These calculated values have been blurred a little, so none is exact

Formula & Space group & System & Method & Remark & Result \\
\hline
wurtzite AlN & - & Li at a site normally held by Al immediately neighbouring substitutional Mg on the Al site & approximate HSE06 & - & ε(0/-1) referenced to the valence band edge 0.54 eV \\
hexagonal La2O3 & P-3m1 & 1NN complex of the Hf_La substitutional defect with a single O vacancy & approximate HSE06 & - & transition level above valence band (+3/+2) 4.25 eV \\
monoclinic HfO2 & P21/c & La_Hf-Mg_Hf pair & approximate HSE06 & the host may rearrange around La_Hf–Mg_Hf(-1) & ε(-1/-3) referenced to the valence band edge 2.33 eV \\
cubic diamond (C) & - & nearest-neighbor pair of interstitial H and substitutional Al on the C sublattice & approximate HSE06 & - & transition level above valence band (0/-1) 4.71 eV \\
α-quartz SiO2 & - & nearest-neighbor pair of a Cu_i interstitial and C at an O site & approximate HSE06 & - & +2/+1 level relative to the VBM 0.76 eV \\
monoclinic ZrO2 & P21/c & scandium atom occupying a zirconium site beside niobium at a zirconium site & approximate HSE06 & - & 0/-1 charge-state transition energy above the VBM 3.89 eV \\
cubic BN & - & C on B's site next to a vacancy of N & approximate HSE06 & C_B–v_N can rearrange into a lower defect & thermodynamic +2/+1 level above the valence band 3.13 eV \\
diamond cubic Si & Fd-3m & one Ga atom in place of a host Si atom with S occupying one Si site as its nearest neighbour & approximate HSE06 & - & +1/0 level relative to the VBM 0.98 eV \\